Surrogate-model predictions

{"formula": "monoclinic Ta₂O₅ (110) covered by cubic GaP (100)", "xc": "ML-estimated r2SCAN+rVV10", "interfacial work of separation [J m⁻²]": 0.95}